Task: estimate the ML-r²SCAN with hybrid band edges result for amorphous Nb0.7In0.3O2.2 on GaN (remark: a learned potential made the glass; this method failed a lab check).
Answer: CBO (Nb0.7In0.3O2.2 minus GaN) 0.62 eV

Q: What does ML-r²SCAN with hybrid band edges give for amorphous Zn0.9Nb0.1O1.15 on 4H-SiC (remark: a learned potential made the glass; this method failed a lab check)?
A: The CBO (Zn0.9Nb0.1O1.15 minus 4H-SiC) is -1.54 eV.

Q: What does ML-r²SCAN with hybrid band edges give for amorphous Nb0.6Si0.4O2.3 on monolayer MoSe2 (remark: a learned potential made the glass; this method failed a lab check)?
A: The CBO (Nb0.6Si0.4O2.3 minus MoSe2) is 0.16 eV.

Q: What does ML-r²SCAN with hybrid band edges give for amorphous Dy0.8Si0.2O1.6 on 4H-SiC (remark: a learned potential made the glass; this method failed a lab check; 4f levels left out)?
A: The CBO (Dy0.8Si0.2O1.6 minus 4H-SiC) is 0.64 eV.